Surrogate-model predictions

At the ML-predicted HSE06 level, a H_i interstitial beside interstitial Cu in polar orthorhombic HfO2 (remark: shallow levels aren't counted) shows a thermodynamic 0/-2 level above the valence band of 5.07 eV. At the ML-predicted HSE06 level, a defect pair of a vanadium interstitial and a F-on-C substitution in 4H-SiC [P6₃mc] shows a binding energy of the complex (F(C)⁺ + vanadiumᵢ⁺ ⇌ (F(C)-vanadiumᵢ)²⁺, energy released on pairing) of 1.1 eV.